Neither calculated nor measured, every value below is a machine-learned model's estimate of what the named method would find. Some random noise has been added.

In the case of a Pt interstitial adjacent to P on a lattice site in α-germanium, the binding energy E_b (positive = bound) for neutral defects from ML-HSE06 hybrid DFT is 0.6 eV.
For Zn on Ge's site next to interstitial Ag in zinc-blende SiGe (F-43m, an ordered alloy), we find the ML-HSE06 hybrid DFT pairing energy (positive means attraction) for neutral defects to be 1.67 eV.
For a system consisting of diamond cubic elemental silicon (Fd$\bar{3}$m, cubic) containing a single silver interstitial attached to a complex of one vacancy and two N on adjoining lattice sites, the ML-HSE06 hybrid DFT incremental binding energy (separate cluster and interstitial minus the combined complex, all neutral) is about 3.5 eV.
Within the ML-HSE06 hybrid DFT approximation, the pairing energy (positive if bound) for neutral pair from neutral constituents for the Zn–Fe complex (Zn_i–Fe_i) in diamond-cubic Ge takes the value 1.1 eV.
As for the lithium-silver pair (Liᵢ–Agᵢ) in Si, the binding energy E_b (neutral defects, positive = bound) with ML-HSE06 hybrid DFT comes out at 0.7 eV.
The table lists the ML-HSE06 hybrid DFT E_bind (positive means attraction) for neutral defects for the Ag_Ge-Ta_i associate in diamond-cubic Ge (Fd-3m) as 2.2 eV.
With exchange and correlation described by ML-HSE06 hybrid DFT, the pairing energy for neutral defects (positive if bound) for a Ba–Ti defect pair (Ba(Ge)–Ti(i)) in diamond-cubic Ge is 2.6 eV.
If ML-HSE06 hybrid DFT is used for an Auᵢ-Mnᵢ pair in zinc-blende GeSi (alloy with ordered site occupancy), the resulting binding energy of the complex for neutral defects (positive = bound) is 1.1 eV.
Next is Ti on Ge's site next to interstitial Ta in diamond-cubic Ge (Fd-3m), where ML-HSE06 hybrid DFT puts the association energy (neutral pair from neutral constituents, energy cost of separating the pair) at about 1.6 eV.
If ML-HSE06 hybrid DFT is used for lithium at a substitutional site neighboring tin at a substitutional site in germanium, the resulting binding energy (positive if they attract) (between neutral defects) is 0.81 eV.
With exchange and correlation described by ML-HSE06 hybrid DFT, the binding energy Eb (energy cost of separating the pair) for neutral pair from neutral constituents for the Ga–Mn complex (Ga_Si–Mn_i) in zincblende SiGe (alloy in an ordered configuration) is 1.50 eV.
Density functional theory with ML-HSE06 hybrid DFT puts the association energy (neutral pair from neutral constituents, positive = bound) for the hydrogen-titanium pair (Hᵢ–Ti_Ge) in diamond-cubic germanium (Fd3̄m) at 1.9 eV.
Q: What is the ML-HSE06 hybrid DFT complex binding energy (energy released on pairing) for neutral defects for a Mo–La defect pair (Mo_i–La_Ge) in Ge? A: about 2.1 eV.
The short answer is that the ML-HSE06 hybrid DFT attachment energy (one extra neutral interstitial joining a neutral cluster, positive if bound) for a vacancy with two S on neighbouring lattice sites in diamond cubic silicon (Fd-3m) with the Hf_i defect attached is 2.6 eV.
When a substitutional W atom neighboring an O interstitial defect in diamond-cubic Ge is treated with ML-HSE06 hybrid DFT, the binding energy of the complex for neutral defects (energy cost of separating the pair) is 1.1 eV.
At the ML-HSE06 hybrid DFT level, the E_b for neutral pair from neutral constituents (> 0 is attractive) for Mg on Si's site next to interstitial N in diamond cubic Si (Fd-3m) is about 1.7 eV.
This section concerns Ge on Si's site next to Pd on Si's site in diamond cubic Si (Fd-3m), whose association energy for neutral defects (energy cost of separating the pair) in ML-HSE06 hybrid DFT is about 0.0 eV.
